Learned estimates of DFT results for materials that may not exist:

Formula, Symmetry, Case, Functional, Remark, Result
MgS0.5Te0.5/In0.5625Al0.4375As on InP(001), -, -, ML-HSE06 + spin-orbit coupling, this method failed a lab check, valence band discontinuity ΔEv (positive if higher in MgS₀.₅Te₀.₅) -0.66 eV
NaGaSe2, I-42d, (110) surface, ML-r2SCAN+rVV10, -, valence band maximum below the vacuum level 5.79 eV
amorphous Mg52In39Ga9 oxide, -, -, ML-r2SCAN+rVV10, a learned potential made the glass, density 5.05 g/cc
pyrochlore Pt₂In₂O₇, -, -, ML-DFT (r2SCAN), -, shear modulus μ 108 GPa
sodium lead oxide (Na₆PbO₅), I4mm, (110) surface, an ML model of the study of adsorption in HSE06+D4 (starting from r2SCAN's structures), -, CO adsorption energy (HSE06+D4) -1.22 eV
Tb7CoI12, P1, -, ML-r2SCAN+rVV10, -, formation enthalpy -1.42 eV atom⁻¹
Os-doped Mo at 550 K, -, -, ML-DFT (r2SCAN), -, grain-boundary segregation free energy ΔG_seg -0.91 eV
AgAu2SnTe4, I-42m, -, ML-DFT (r2SCAN), -, unscreened plasma frequency 2.86 eV